Formula & Space group & Theory & VB spin splitting [meV] \\
\hline
Sr$_2$PtHfO$_6$ (strontium platinum hafnium oxide) & C2/m, No. 12 & ML-r2SCAN + SOC & 0.00 \\
(NH$_4$)$_2$PdCl$_6$ (diammonium hexachloropalladate) & P2$_1$/c, No. 14 & ML-r2SCAN + SOC & 0.00 \\
La$_2$SnN$_2$Se$_2$ & I4/mmm, No. 139 & ML-r2SCAN + SOC & 0.00 \\
Ca$_2$MgHgS$_4$ (calcium magnesium mercury sulfide) & I$\bar{4}$2m, No. 121 & ML-r2SCAN + SOC & 4.35 \\
Ag$_3$NbS$_4$ (silver niobium sulfide) & P$\bar{4}$3m, No. 215 & ML-r2SCAN + SOC & 0.00 \\
CdLuRbCl6 & P312 & ML-r2SCAN + SOC & 13.17 \\
Li$_{30}$H$_{25}$I$_2$O$_5$F$_3$ & P2$_1$, No. 4 & ML-r2SCAN + SOC & 0.05 \\
CsLi$_2$BrCl$_2$ & Cmcm, No. 63 & ML-r2SCAN + SOC & 0.00 \\
Ho$_2$CuO$_4$ (holmium copper oxide) & I4/mmm, No. 139 & ML-r2SCAN + SOC & 0.01 \\
intermetallic CsRb$_2$In$_9$ & I$\bar{4}$m2, No. 119 & ML-r2SCAN + SOC & 31.52 \\
H$_{20}$C$_{19}$N$_2$Cl$_4$ & P2$_1$/c, No. 14 & ML-r2SCAN + SOC & 0.00 \\
Rb2AgAs & Cmcm & ML-r2SCAN + SOC & 0.00 \\
Ca$_7$Ga$_4$SnN$_{10}$ (calcium gallium tin nitride) & P$\bar{1}$, No. 2 & ML-r2SCAN + SOC & 0.00 \\
KRbZrP$_2$O$_8$ & P2$_1$, No. 4 & ML-r2SCAN + SOC & 0.21 \\
C$_{16}$H$_{15}$MoO$_2$ & P$\bar{1}$, No. 2 & ML-r2SCAN + SOC & 0.00 \\
Sr$_6$As$_3$H$_2$Cl & P$\bar{3}$m1, No. 164 & ML-r2SCAN + SOC & 0.00 \\